1. Cr5SiB2 (I4/mcm, #140): ML-r²SCAN (remark: without LO-TO splitting) maximum zone-center phonon frequency (no LO-TO splitting) 687 cm-1